Rough figures, taken from calculations and perturbed at random.

Question: For a WTe2/W0.75Mo0.25Se2 van der Waals heterostructure (remark: this method failed a lab check: barrier for holes), what is the hole barrier from the lower sheet into the upper in approximate r2SCAN+rVV10 with HSE06 band edges? Answer: -0.65 eV.
Modelling antisite Si on the Hf sublattice neighboring a Hf monovacancy in hafnon (HfSiO4) with approximate hybrid DFT (HSE06), one finds that the transition level below conduction band (-1/-2) is 5.8 eV.
For Ga_i migration in bixbyite Y2O3 (charge state +1), we find the approximate hybrid DFT (HSE06) migration barrier (in all three dimensions) to be 0.5 eV.
Using approximate hybrid DFT (HSE06), we find that the binding energy (positive if they attract) (S_Si(+2) + Sn_Si(0) → S_Si–Sn_Si(+2)) for substitutional S neighboring substitutional Sn in diamond cubic Si (Fd-3m) is 0.58 eV.
With exchange and correlation described by approximate DFT (r2SCAN), the metastable transition level above valence band (+1/0) for a Hf dopant on a Zr site neighboring a N dopant on an O site in baddeleyite (ZrO2) is about 0.66 eV.
In this work, the hole barrier for a film of P63/mmc Hf (0001) on R-3c LaAlO3 (0001) (remark: this method failed a lab check: a barrier's change between two metals on one substrate) at the approximate r2SCAN+rVV10 with HSE06 band edges level is 3.52 eV.
